Machine-learning estimates, not calculations

| Crystal | Symmetry | Case | Theory | Remark | Result |
|---|---|---|---|---|---|
| monoclinic hafnium(IV) oxide | P21/c | complex formed by N on the O site and Lu on the Hf site | estimated HSE06 | - | binding energy (energy released on pairing) for neutral defects 1.63 eV |
| α-aluminum(III) oxide | - | complex formed by Sn on the Al site and C on the O site | surrogate HSE06 | - | binding energy (energy released on pairing) for (C_O–Sn_Al)^0 formed from C_O^-1 + Sn_Al^+1 1.76 eV |
| SiC | F-43m | Fe migration by the interstitial mechanism, 3C, charge +1 | ML-HSE06 | - | migration barrier 2.6 eV |
| Si (elemental silicon) | - | complex formed by interstitial Cl and Bi on a lattice site | surrogate HSE06 | shallow levels aren't counted | (+2/0) charge transition level above the VBM 0.61 eV |